Task: estimate the ML-r²SCAN+U result for rhombohedral Na3SrCo12Pd6O33 (R3, no. 146).
Answer: electron effective mass m* 5.0 m_e

Q: What does ML-DFT-r2SCAN give for orthorhombic NaBi3O4Br2 (Amm2, no. 38)?
A: The electron effective mass m* is 0.46 m_e.

Task: estimate the ML-DFT-r2SCAN result for tetragonal Y2PdO4 (P4/ncc, no. 130).
Answer: electron effective mass m* 1.20 m_e

Task: estimate the ML-DFT-r2SCAN result for KRbNd2P8O24 (P21/c).
Answer: electron effective mass m* 0.58 m_e

Q: What does ML-DFT-r2SCAN give for hexagonal LiY3SiS7 (P63, no. 173)?
A: The electron effective mass m* is 0.91 m_e.

Q: What does ML-r²SCAN+rVV10 give for monoclinic C3H6FTaO (P21/c, no. 14)?
A: The electron effective mass m* is 6.4 m_e.

Task: estimate the ML-r²SCAN+rVV10 result for tetragonal Tl2CuCdCl6 (I4/m, no. 87).
Answer: electron effective mass m* 5.4 m_e

Task: estimate the ML-r²SCAN+rVV10 result for C14H8Mn2N12W (P-1).
Answer: electron effective mass m* 7.0 m_e

Q: What does ML-r²SCAN+rVV10 give for triclinic As14H16 (P-1, no. 2)?
A: The electron effective mass m* is 0.87 m_e.

Q: What does ML-r²SCAN+rVV10 give for orthorhombic Ca2Tl2PdSe2Cl8 (Pnma, no. 62)?
A: The electron effective mass m* is 2.8 m_e.

Q: What does ML-DFT-r2SCAN give for monoclinic FrK4F5 (C2/m, no. 12)?
A: The electron effective mass m* is 0.50 m_e.

Task: estimate the ML-r²SCAN+rVV10 result for monoclinic LaBi3O6 (C2, no. 5).
Answer: electron effective mass m* 0.76 m_e

Q: What does ML-DFT-r2SCAN give for monoclinic Cs2PbTe2 (P21/c, no. 14)?
A: The electron effective mass m* is 0.98 m_e.

Q: What does ML-r²SCAN+rVV10 give for tetragonal Cs2CeI2Br4 (I4/mmm, no. 139)?
A: The electron effective mass m* is 38 m_e.

Task: estimate the ML-DFT-r2SCAN result for triclinic NaBi3Se2(PSe4)2 (P1, no. 1).
Answer: electron effective mass m* 0.63 m_e

Q: What does ML-r²SCAN+rVV10 give for monoclinic Ca4Sc5V2P3O24 (P21/m, no. 11)?
A: The electron effective mass m* is 11.0 m_e.

Task: estimate the ML-r²SCAN+rVV10 result for monoclinic Be12H6Cl4 (C2/c, no. 15).
Answer: electron effective mass m* 0.81 m_e

Q: What does ML-r²SCAN+U give for tetragonal MnPu(AsO4)2 (I-4m2, no. 119)?
A: The electron effective mass m* is 16.1 m_e.

Task: estimate the ML-r²SCAN+rVV10 result for orthorhombic K2NaAgCl4 (Imma, no. 74).
Answer: electron effective mass m* 0.46 m_e

Task: estimate the ML-r²SCAN+rVV10 result for orthorhombic Na2S·5H2O (Cmcm, no. 63).
Answer: electron effective mass m* 0.44 m_e

Q: What does ML-r²SCAN+rVV10 give for Zr7SbAs15Se46 (P42/m)?
A: The electron effective mass m* is 0.73 m_e.

Task: estimate the ML-r²SCAN+U result for monoclinic MnV2O6 (C2/m, no. 12).
Answer: electron effective mass m* 3.7 m_e

Q: What does ML-r²SCAN+rVV10 give for hexagonal LaCl3 (P63/m, no. 176)?
A: The electron effective mass m* is 21.3 m_e.

Q: What does ML-r²SCAN+rVV10 give for triclinic C9H24F2S2O (P-1, no. 2)?
A: The electron effective mass m* is 3.1 m_e.